amorphous Si0.72Zr0.22P0.06O2.03
functional: ML-r²SCAN
remark: a learned potential made the glass
low-frequency dielectric constant: 5.7

amorphous Al0.77Hf0.2Si0.03O1.615
functional: ML-r²SCAN
remark: a learned potential made the glass
low-frequency dielectric constant: 10

amorphous Ti0.76Zr0.17B0.05Mg0.02O1.955
functional: ML-r²SCAN
remark: a learned potential made the glass
low-frequency dielectric constant: 28

amorphous Ta0.85Hf0.09Ga0.06O2.395
functional: ML-r²SCAN
remark: a learned potential made the glass
low-frequency dielectric constant: 18